Calculated results with some random noise added

| compound | space group | case | theory | remark | result |
|---|---|---|---|---|---|
| wurtzite AlN | - | Li on the Al site | approximate HSE06 | - | ε(+1/0) − E_V 0.88 eV |
| 4H-SiC | - | nearest-neighbor pair of S replacing a C atom and B in place of one C atom | approximate HSE06 | - | ε(0/-1) referenced to the valence band edge 3.09 eV |
| zinc-blende GaAs | F-43m | vacancy on the As site beside Cu at a Ga site | approximate HSE06 | - | transition level above valence band (+1/-1) 0.35 eV |
| zinc-blende InP | - | nearest-neighbor pair of a Cd_In substitution and a C_P substitution | approximate HSE06 | C_P–Cd_In can rearrange into a lower defect | location of ε(-1/-2) above the valence band edge 0.97 eV |
| sapphire (Al2O3) | - | Zn substituting for Al beside a Hf_Al substitution | approximate HSE06 | - | transition level above valence band (0/-1) 7.66 eV |
| monoclinic HfO2 | P21/c | Nb on Hf's site next to interstitial H | approximate HSE06 | - | +1/0 level, VBM-referenced 3.72 eV |
| HfZrO4 | Pc | Mg on Hf's site next to W on Hf's site, an ordered alloy | approximate HSE06 | the host may rearrange around Mg_Hf–W_Hf(+2) | ε(+2/+1) − E_V 0.14 eV |
| baddeleyite (ZrO2) | - | Nb replacing a Zr atom beside La at a Zr site | approximate HSE06 | - | ε(+1/0) − E_V 0.53 eV |
| quartz-type GeO2 | - | Y on the Ge sublattice next to Si occupying one Ge site | approximate HSE06 | Si_Ge–Y_Ge can rearrange into a lower defect | energy of the 0/-1 transition above the valence band top 1.54 eV |
| 2H-MoS2 | P63/mmc | nearest-neighbor pair of a Mo vacancy and an O atom occupying a S site | approximate HSE06 | O_S–v_Mo(-3) may not be converged; at or just beyond a band edge in HSE06 | ε(-2/-3) above the valence band maximum 1.16 eV |
| crystalline InGaZnO4, with Ga and Zn ordered in rows | - | nearest-neighbor pair of interstitial H and W replacing an In atom | approximate HSE06 | at or just beyond a band edge in HSE06 | +2/+1 level, VBM-referenced 3.15 eV |
| zircon-type ZrSiO4 | - | Al on Si's site next to N on O's site | approximate HSE06 | - | energy of the -1/-2 transition above the valence band top 3.36 eV |
| β-Ga2O3 | - | C replacing an O atom next to Zn substituting for Ga | approximate HSE06 | - | +3/0 charge-state transition energy above the VBM 2.87 eV |
| α-quartz SiO2 | - | one S atom in place of a host O atom next to Al on the Si sublattice | approximate HSE06 | - | location of ε(0/-1) above the valence band edge 3.21 eV |
| BN | F-43m | nearest-neighbor pair of a nitrogen vacancy and a S_N substitution | approximate HSE06 | S_N–v_N can rearrange into a lower defect | +2/+1 charge-state transition energy above the VBM 3 eV |
| bixbyite Y2O3 | - | silicon at an yttrium site beside aluminum in place of one yttrium atom | approximate HSE06 | - | ε(+1/-1) above the valence band maximum 4.5 eV |
| β-Si3N4 | - | O_N substitution next to a vacancy on the Si site | approximate HSE06 | the host may rearrange around O_N–v_Si(-1); O_N–v_Si can rearrange into a lower defect | thermodynamic charge transition level (-1/-3) from the valence band 2.41 eV |
| wurtzite ZnO | P63mc | Cu at a Zn site paired with a N_O substitution | approximate HSE06 | - | thermodynamic +2/0 level above the valence band 0.21 eV |
| zinc-blende SiGe | - | C_Si-V_Si complex, an ordered alloy | approximate HSE06 | C_Si–v_Si(0) can rearrange into a lower defect; C_Si–v_Si can rearrange into a lower defect | +1/0 level, VBM-referenced 0.48 eV |